These calculated values have been blurred a little, so none is exact

According to approximate HSE06 hybrid DFT, the complex formed by a Ba-on-Hf substitution and a W-on-Hf substitution in monoclinic hafnium oxide has an association energy for EF = Ev + Eg/2 (energy cost of separating the pair) of 1.28 eV. At the approximate HSE06 hybrid DFT level, the complex formed by a Cl-on-C substitution and a P-on-C substitution in 4H-silicon carbide (remark: Cl_C–P_C(+4) may not be converged) shows an association energy for p-type limit, EF = Ev (energy cost of separating the pair) of -1.64 eV.